Rough figures, taken from calculations and perturbed at random.

Using approximate r2SCAN, we find that the strongest segregation energy for Ti in Au at 750 K is -0.12 eV.
Method: approximate r2SCAN; property: strongest segregation energy; structure: Na in Ta at 500 K; value: about -0.98 eV.
The table lists the approximate r2SCAN strongest segregation energy for the Cu host with Hg solute at T = 650 K as about -1.0 eV.
Evaluating the strongest segregation energy for F in Pd at 700 K with approximate r2SCAN gives about -0.99 eV.
Modelling the Cu host with Sr solute at T = 700 K with approximate r2SCAN, one finds that the strongest segregation energy is -1.88 eV.
The predicted strongest segregation energy for the Au host with Cl solute at T = 400 K, using approximate r2SCAN, is -0.8 eV.
Question: For Ca in Au at 900 K, what is the strongest segregation energy in approximate r2SCAN? Answer: about -0.5 eV.
For the strongest segregation energy for Fe in W at 600 K, the approximate r2SCAN value is about -0.9 eV.
